Neural-network predictions.

Compound & Space group & Case & Theory & Remark & Result \\
\hline
Co1 Fe1 H1 & P4/mmm, #123 & - & ML-DFT-r2SCAN & - & bare plasma frequency ω$_{pl}$ 5.87 eV \\
Ca9AlZn8Cd6 & Pnnm & - & ML-DFT-r2SCAN & - & formation energy -0.30 eV/atom \\
amorphous In60Sn20Cu20 oxide & - & - & ML-r2SCAN+rVV10 & a learned potential made the glass & E 107 GPa \\
film of cubic ZnS (110) on tetragonal Ta$_{2}$Ni (110) & - & - & ML-r2SCAN+rVV10 & this method failed a lab check & ideal work of separation (W$_{sep}$) 2.90 J m-2 \\
NbS$_{2}$/ML SnSe & - & - & ML-r2SCAN+rVV10 with HSE06 band edges & this method failed a lab check & electron Schottky barrier 1.55 eV \\
tetragonal AlInP$_{2}$ (100) [zincblende (110)] grown on hexagonal WSe$_{2}$ (0001) & - & - & ML-r2SCAN+rVV10 with HSE06 band edges & - & valence band offset ΔE$_{v}$ (positive if lower in WSe$_{2}$) -0.60 eV \\
Nb2 O6 Ru1 & R$\bar{3}$, #148 & - & ML-DFT-r2SCAN & - & incompressibility 171 GPa \\
Ba1 Ge2 O7 Sn2 & Pmn2$_{1}$, #31 & at 300 K & ML-DFT-r2SCAN & - & lattice thermal conductivity κ$_{pure}$ of isotopically pure material 1.61 W/mK \\